ML estimates for known or invented materials:

ML-r2SCAN predicts that Cu3Si8Ni6Ge4 (P4/mmm) has a Poisson ratio of 0.342.
ML-r2SCAN predicts that CuIr2Ge2 (I4/mmm, #139) has a hydrostatic bulk modulus of 192 GPa.
ML-r2SCAN predicts that CaFe2N2 (I4/mcm, #140) has a wavelength (dip in reflectance) of 482 nm.
ML-r2SCAN gives Sc3Al6SbRh6 (I-42m) a resistivity times mean free path along best axis of 15.9 ×10⁻¹⁶ Ω m².